Estimated by a model fitted to DFT

Zr(0001) in contact with Al-ended V2AlC(0001) by estimated r²SCAN+rVV10 (remark: this method has passed no lab check, and failed one on pairs that react) => W_sep 3.47 J m-2
cubic LaPt2(100)/cubic Ge(110) by estimated r²SCAN+rVV10 (remark: this method failed a lab check: work of separation) => W_sep 2.3 J m-2
rhombohedral LiPb(10-11)/cubic Ba3SnO(110) by estimated r²SCAN+rVV10 => W_sep 0.89 J m-2
orthorhombic Cu3Sn(001)/cubic CoSi2(111) by estimated r²SCAN+rVV10 => W_sep 1.81 J m-2
MoSi2-type TaNi2(110)/cubic TaN(100) by estimated r²SCAN+rVV10 => W_sep 3.09 J m-2
hexagonal Ru(0001)/tetragonal Ni2B(211) by estimated r²SCAN+rVV10 => W_sep 4.94 J m-2
P63/mmc AuSn(10-10) on P63/mmc SrCuAs(0001) by estimated r²SCAN+rVV10 (remark: this method failed a lab check: work of separation) => W_sep 1.13 J m-2
Co(0001) in contact with LaAlO3(10−10) by estimated r²SCAN+rVV10 (remark: this method failed a lab check: a work of adhesion's change between two substrates) => W_sep 1.24 J m-2
hexagonal Tm(10-10)/CsCl-type PrHg(100) by estimated r²SCAN+rVV10 => W_sep 2.17 J m-2
monoclinic Pd7Se2(001)/tetragonal WO3(001) by estimated r²SCAN+rVV10 (remark: this method failed a lab check: work of separation) => W_sep 0.81 J m-2
cubic MgSe(100)/cubic SnTe(100) by estimated r²SCAN+rVV10 => W_sep 0.34 J m-2
cubic V3Ge(111)/cubic ScPd3(111) by estimated r²SCAN+rVV10 => W_sep 3.47 J m-2